Surrogate-model predictions

formula & functional & remark & interfacial work of separation [J m-2] \\
\hline
YSi (001) on a MgGeN$_{2}$ (010) substrate & ML-predicted r²SCAN+rVV10 & this method failed a lab check: work of separation & 1.88 \\
WN (10$\bar{1}$0) on a PdP$_{2}$O$_{6}$ (010) substrate & ML-predicted r²SCAN+rVV10 & this method failed a lab check: work of separation & 0.95 \\
Pm-3m SrHg(100) on P21/c Ba2TiO4(001) & ML-predicted r²SCAN+rVV10 & this method failed a lab check: work of separation & 0.78 \\
In (110) on a Co$_{2}$MnAl (111) substrate & ML-predicted r²SCAN+rVV10 & - & 2.91 \\